Formula & Symmetry & Case & Theory & Remark & Result \\
\hline
ordered Cd0.875Zn0.125Te & F-43m & Zn-on-Cd antisite (ZnCd) & ML-HSE06 hybrid DFT & further charges may be stable & trap level E_t − E_v (0/1-) 2.0 eV \\
amorphous Ge21S30Se29Zr20 & - & - & ML-r2SCAN+rVV10 & a learned potential made the glass & per-atom formation energy -0.7 eV atom⁻¹ \\
amorphous Hf0.82Ta0.14La0.04O2.05 & - & - & ML-r2SCAN+rVV10 & a learned potential made the glass & E-modulus 140 GPa \\
Rb6TaSn2Cl4O7 & P21/c & - & ML-r2SCAN+rVV10 & - & estimated bandgap 0.9 eV \\
P21/c Pb2O3(10-1) on Fm-3m CaSe(100) & - & - & ML-r2SCAN+rVV10 with HSE06 band edges & - & barrier height for holes going from the film to the substrate -1.1 eV \\
amorphous Nb0.74W0.14Si0.12O2.51 & - & - & ML-r2SCAN+rVV10 & a learned potential made the glass & E-modulus 52 GPa \\
MgPbTl & P4/nmm & - & ML-r2SCAN+rVV10 & - & estimated bandgap 0.0 eV \\
Al2Rh2SiTe & P21 & - & ML-HSEsol & - & formation enthalpy -0.7 eV atom⁻¹ \\
amorphous Si83La17 oxynitride with 25% N & - & - & ML-r2SCAN+rVV10 & a learned potential made the glass & E-modulus 98 GPa \\
ordered CuIn0.5Al0.5Se2 & I-4 & - & ML-HSE06 hybrid DFT & - & estimated bandgap 1.5 eV \\
CaCs2S4Zn2 & C2/m & - & ML-r2SCAN+rVV10 & without LO-TO splitting & highest Γ-point phonon frequency 338 cm⁻¹ \\
YAlSe3 & Cm & - & ML-HSE06 hybrid DFT & - & estimated bandgap 2.1 eV \\
P2Sc8Se9 & P3m1 & - & ML-r2SCAN meta-GGA & - & electronic dielectric constant 9 \\
SiO(SO3) & Pmc21 & (110) surface & ML-r2SCAN meta-GGA & - & specific surface energy 0.3 J/m² \\
CsBi3Ge2As6O24 & P-3 & - & ML-r2SCAN meta-GGA & - & formation enthalpy -1.5 eV atom⁻¹ \\
Sr4PbBi2 & I-42d & - & ML-r2SCAN+rVV10 & - & G 19 GPa \\
Cu2O3Pb & C2/c & H in an interstitial position (H(i)) & an ML model of the study of a defect (r2SCAN, against HSE06's band edges) & further charges may be stable & formation energy of the defect with the Fermi level at mid-gap, under growth conditions that favour it 0.9 eV \\
Co3Ni & P-6m2 & neutral Co vacancy, Co-rich & ML-r2SCAN meta-GGA & - & energy of formation 1.7 eV \\
amorphous Ti0.51La0.49O1.755 & - & - & ML-r2SCAN with HSE06's shift & a learned potential made the glass; this method failed a lab check & estimated Tauc gap 4.5 eV \\
Ca2F20PdZr3 & P1 & - & ML-HSE06 hybrid DFT & - & estimated bandgap 4.1 eV \\
Fe4N (110)/Sc2Si2O7 (110) interface & - & - & ML-r2SCAN+rVV10 with HSE06 band edges & this method failed a lab check & φ_Bn 1.7 eV \\
Ge3Nd2P16Sr3 & P-1 & - & ML-r2SCAN meta-GGA & - & hole effective mass m_p* 1.1 m_0 \\
Al2CrMn & P4mm & - & ML-r2SCAN meta-GGA & - & B_0 99 GPa \\
Ba2Hf3S8 & C2/m & Hf-on-S antisite (HfS), in the growth that favours it most & ML-r2SCAN with HSE06 band edges & further charges may be stable & formation energy ΔE_f with the Fermi level at the center of the bandgap 1.7 eV \\
crystalline SbVN2 on amorphous SiO2 & - & - & ML-r2SCAN meta-GGA & a learned potential made the glass; this method failed a lab check & EWF 4.0 eV \\
Bi2Br3N3 & P1 & - & ML-r2SCAN+rVV10 & - & G 7 GPa \\
F7TlZn & Imma & - & ML-r2SCAN meta-GGA & without LO-TO splitting & highest Γ-point phonon frequency 634 cm⁻¹ \\
C7H10Ru3FNO12Sb3 & P-1 & Sb vacancy & ML-r2SCAN+rVV10 with HSE06 band edges & further charges may be stable & trap level E_t − E_v (1+/0) 0.5 eV \\
Al6WO12 & P-1 & (01-1) surface & ML-r2SCAN meta-GGA & - & IP 7.5 eV \\
AsInTeZn & R3m & Co-for-In substitution (CoIn) & ML-r2SCAN+rVV10 with HSE06 band edges & further charges may be stable & trap level E_t − E_v (1+/0) 0.0 eV \\
BBeH2O5Y & P21/c & - & ML-HSE06 hybrid DFT & - & electronic dielectric constant 3.0 \\
O8SnTeY2 & Cmmm & at 300 K & ML-r2SCAN meta-GGA & - & monoisotopic lattice thermal conductivity 15 W/m-K \\